Machine-learning estimates, not calculations

crystal, space group, case, method, migration barrier [eV]
gallium phosphide, F-43m, "vacancy-assisted diffusion of substitutional Mn on Ga sites, zinc-blende, charge state -1", surrogate r2SCAN, 2.23
silicon carbide, F-43m, "N(i) diffusion, 3C, charge state +3", ML-r2SCAN, 2.39
BeO, P63mc, "Pd migration by the interstitial mechanism, wurtzite, charge 0", ML-r2SCAN, 0.66
gallium antimonide, F-43m, "vacancy-assisted diffusion of substitutional Ti on Ga sites, zinc-blende, charge state +2", ML-estimated HSE06, 1.71
tin monoxide, P4/nmm, "S(i) diffusion, tetragonal, charge state 0", ML-estimated r2SCAN, 0.84
TiO2, P42/mnm, "Mo migration by the interstitial mechanism, rutile, charge +6", surrogate r2SCAN, 1.28
alumina, C2/m, "F(i) diffusion, θ-phase, charge state +1", surrogate r2SCAN, 1.31
scandium oxide, Ia-3, "vacancy-assisted diffusion of substitutional Te on O sites, bixbyite, charge state +2", surrogate HSE06, 2.48
calcium fluoride, Fm-3m, "S(i) diffusion, fluorite-type, charge state 0", ML-r2SCAN, 0.62
indium oxide, Ia-3, "vacancy-assisted diffusion of substitutional W on In sites, bixbyite, charge state 0", ML-r2SCAN, 3.38